Ti$_9$O$_2$N$_8$ in P-1 | ML-r2SCAN | elastic constant C$_{12}$ 147 GPa
AcFe$_3$Ge$_2$ in P6$_3$/mmc | ML-r2SCAN | elastic constant C$_{12}$ 75 GPa